La4Bi3N2 (C2/m), neutral N vacancy, N-rich | ML-r2SCAN meta-GGA | formation energy 1.7 eV
amorphous As27Se46Te27 | ML-r2SCAN meta-GGA (remark: a learned potential made the glass) | static dielectric constant 17
SnSe2(0001) [P-3m1]/NaH(100) [Fm-3m] | ML-r2SCAN+rVV10 with HSE06 band edges | valence-band offset (film minus the substrate) -0.5 eV
CaSc2O4 (Pnma), (010) surface | ML-RPBE | OH adsorption energy (RPBE) 0.6 eV
wurtzite-type GaN(10−10) covered by V(110) | ML-r2SCAN+rVV10 (remark: this method failed a lab check) | interfacial cleavage energy 3.6 J m⁻²
Tl2TeOF4 (Cmcm, No. 63) | ML-HSE06 hybrid DFT | predicted energy band gap 4.6 eV
LaMg2GaNi2Pt2 (C2/m, No. 12) | ML-r2SCAN meta-GGA | predicted energy band gap 0.0 eV
Na2CoP2O7 (P-42_1m, No. 113) | ML-r2SCAN+U | predicted energy band gap 4.1 eV